Estimated by a model fitted to DFT

{"formula": "F-43m AlSb(110) on I-43d Th3P4(110)", "xc": "ML-estimated r2SCAN+rVV10", "work of separation [J/m²]": 1.2}
{"formula": "film of tetragonal IrO2 (100) on tetragonal NbIr (101)", "xc": "ML-estimated r2SCAN+rVV10", "work of separation [J/m²]": 4}
{"formula": "film of cubic Cu (100) on hexagonal TaB2 (10-11)", "xc": "ML-estimated r2SCAN+rVV10", "work of separation [J/m²]": 2.9}
{"formula": "film of orthorhombic PtSi (011) on orthorhombic BaSiO3 (001)", "xc": "ML-estimated r2SCAN+rVV10", "remark": "this method failed a lab check: work of separation", "work of separation [J/m²]": 1.4}
{"formula": "Pm-3n V3Sb(100) on P21/m NbSe3(001)", "xc": "ML-estimated r2SCAN+rVV10", "work of separation [J/m²]": 2.4}
{"formula": "film of tetragonal K2PtCl4 (111) on orthorhombic ZnSiN2 (100)", "xc": "ML-estimated r2SCAN+rVV10", "work of separation [J/m²]": 0.7}
{"formula": "film of rhombohedral LiPb (10-11) on cubic LuIr2 (100)", "xc": "ML-estimated r2SCAN+rVV10", "work of separation [J/m²]": 2.5}
{"formula": "film of cubic SmRh (100) on monoclinic CoGe (110)", "xc": "ML-estimated r2SCAN+rVV10", "work of separation [J/m²]": 3.8}
{"formula": "film of cubic YNi2 (111) on tetragonal MoSi2 (110)", "xc": "ML-estimated r2SCAN+rVV10", "work of separation [J/m²]": 3.3}
{"formula": "film of orthorhombic InS (100) on cubic RuSi (110)", "xc": "ML-estimated r2SCAN+rVV10", "work of separation [J/m²]": 1.3}
{"formula": "film of cubic Ag (110) on tetragonal SrGa4 (112)", "xc": "ML-estimated r2SCAN+rVV10", "work of separation [J/m²]": 1.6}
{"formula": "film of cubic Mo3Ge (110) on tetragonal PtS (101)", "xc": "ML-estimated r2SCAN+rVV10", "remark": "this method failed a lab check: work of separation", "work of separation [J/m²]": 3}